ML-r2SCAN+rVV10 predicts that amorphous As24Te66P10 (remark: a learned potential made the glass) has a Young's modulus E of 19.9 GPa.
ML-DFT-r2SCAN predicts that CoNiZrAl metallic glass (atomic ratio Co:Ni:Zr:Al = 45:37:13:5) (remark: a learned potential made the glass; the modulus is about 15% above a fully relaxed glass's) has a Young's modulus E of 134 GPa.
ML-r2SCAN+rVV10 gives a-Si14.2Al10.7Ti6.6P3.1O65.4 (remark: a learned potential made the glass) a Young's modulus E of 78 GPa.
ML-r2SCAN+rVV10 predicts that amorphous Ir64Si20Zr16 oxide (remark: a learned potential made the glass) has a Young's modulus E of 84 GPa.